Output of a DFT surrogate (not simulated directly):

Formula; Space group; Theory; Electron band mass [mₑ]
ScWBiF6; P-31c; ML-r2SCAN+U; 0.9